Properties predicted by machine learning for possibly hypothetical materials (not simulated directly).

ML-r2SCAN gives Ca<sub>2</sub>AsN<sub>3</sub> [C2/m, no. 12] a high-frequency dielectric constant ε<sub>∞</sub> (r2SCAN) of 5.30.
ML-r2SCAN gives Y<sub>2</sub>MgGeO<sub>6</sub> [P2<sub>1</sub>/c, no. 14] a clamped-ion dielectric permittivity ε(∞) of 3.89.
ML-r2SCAN and r2SCAN+rVV10 gives cesium magnesium fluoride [P6<sub>3</sub>/mmc, no. 194] a clamped-ion dielectric permittivity ε(∞) of 2.21.
ML-r2SCAN gives strontium gallium tantalate [P1, no. 1] a clamped-ion dielectric permittivity ε(∞) of 4.20.
ML-r2SCAN predicts that In<sub>3</sub>Te<sub>7</sub>Pd<sub>3</sub>I<sub>3</sub>Br<sub>4</sub> [P-1, no. 2] has a high-frequency dielectric constant ε<sub>∞</sub> (r2SCAN) of 9.5.
ML-HSE06 gives hafnium titanate [P-1, no. 2] a clamped-ion dielectric permittivity ε(∞) of 4.78.
ML-r2SCAN+U and HSE06 gives Fe<sub>3</sub>GaO<sub>6</sub> [Cm, no. 8] a clamped-ion dielectric permittivity ε(∞) of 4.88.
ML-r2SCAN+U+rVV10 and HSE06 gives NH4TiAsO4·H2O [Pc] a clamped-ion dielectric permittivity ε(∞) of 3.30.
ML-r2SCAN predicts that LiNbSe2 [P63/mmc] has a high-frequency dielectric constant ε<sub>∞</sub> (r2SCAN) of 12.8.
ML-r2SCAN+U and HSE06 predicts that PdTeO<sub>4</sub> [C2/c, no. 15] has a clamped-ion dielectric permittivity ε(∞) of 4.29.
ML-r2SCAN and HSE06 predicts that CsZn2F5 [Imma] has a clamped-ion dielectric permittivity ε(∞) of 2.27.
ML-HSE06 predicts that Cs3AsTe3 [I4/m] has a clamped-ion dielectric permittivity ε(∞) of 4.91.
ML-r2SCAN gives Sc<sub>4</sub>Ga<sub>2</sub>Si<sub>12</sub>O<sub>33</sub> [P-1, no. 2] a high-frequency dielectric constant ε<sub>∞</sub> (r2SCAN) of 2.81.
ML-HSE06 gives K<sub>13</sub>Zn<sub>3</sub>Si<sub>2</sub>As<sub>9</sub> [P4/m, no. 83] a clamped-ion dielectric permittivity ε(∞) of 5.50.
ML-r2SCAN gives BiOS [P1, no. 1] a clamped-ion dielectric permittivity ε(∞) of 9.2.
ML-r2SCAN predicts that YLaO<sub>3</sub> [P6<sub>3</sub>cm, no. 185] has a high-frequency dielectric constant ε<sub>∞</sub> (r2SCAN) of 3.91.
ML-HSE06 predicts that K<sub>3</sub>GeO<sub>3</sub>(NH<sub>2</sub>) [P-1, no. 2] has a clamped-ion dielectric permittivity ε(∞) of 2.53.
ML-HSE06 gives NbMoO4 [P21212] a clamped-ion dielectric permittivity ε(∞) of 7.17.
ML-HSE06 predicts that MgNb<sub>2</sub>O<sub>4</sub> [Pbcm, no. 57] has a clamped-ion dielectric permittivity ε(∞) of 7.61.
ML-r2SCAN predicts that Ca3As7PCl6 [Pcca] has a high-frequency dielectric constant ε<sub>∞</sub> (r2SCAN) of 4.82.
ML-HSE06 gives Cs<sub>3</sub>Fe<sub>2</sub>F<sub>9</sub> [P6<sub>3</sub>/mmc, no. 194] a clamped-ion dielectric permittivity ε(∞) of 2.25.
ML-HSE06 predicts that SrSiTeO<sub>6</sub> [P1, no. 1] has a clamped-ion dielectric permittivity ε(∞) of 3.02.
ML-HSE06 predicts that CuZn<sub>2</sub>AlS<sub>4</sub> [I-42m, no. 121] has a clamped-ion dielectric permittivity ε(∞) of 5.30.
ML-r2SCAN and r2SCAN+rVV10 predicts that arsenic tritelluride [Pnma, no. 62] has a clamped-ion dielectric permittivity ε(∞) of 24.4.
ML-HSE06 gives Na<sub>3</sub>Mg(CO<sub>3</sub>)<sub>2</sub>Cl [Fd-3, no. 203] a clamped-ion dielectric permittivity ε(∞) of 2.26.
ML-r2SCAN predicts that ZnPtBi<sub>2</sub>O<sub>4</sub> [C2/c, no. 15] has a clamped-ion dielectric permittivity ε(∞) of 8.3.
ML-HSE06 predicts that As<sub>2</sub>S<sub>3</sub>O<sub>12</sub> [P2<sub>1</sub>/c, no. 14] has a clamped-ion dielectric permittivity ε(∞) of 2.70.
ML-HSE06 predicts that ScInS<sub>3</sub> [I4<sub>1</sub>/amd, no. 141] has a clamped-ion dielectric permittivity ε(∞) of 5.85.
ML-HSE06 predicts that Ba<sub>7</sub>Nb<sub>4</sub>MoO<sub>20</sub> [P3m1, no. 156] has a clamped-ion dielectric permittivity ε(∞) of 4.12.
ML-r2SCAN gives Tl<sub>2</sub>(OH)Cl [P2<sub>1</sub>/m, no. 11] a clamped-ion dielectric permittivity ε(∞) of 4.99.
ML-r2SCAN predicts that LiScS<sub>2</sub> [Pna2<sub>1</sub>, no. 33] has a high-frequency dielectric constant ε<sub>∞</sub> (r2SCAN) of 4.77.
ML-HSE06 gives BiTa<sub>3</sub>O<sub>9</sub> [P2<sub>1</sub>/m, no. 11] a clamped-ion dielectric permittivity ε(∞) of 5.13.